Compound; Space group; Theory; Estimated bandgap [eV]
Ba₂BiMnO₆; R3̄, No. 148; ML-HSE06; 0.00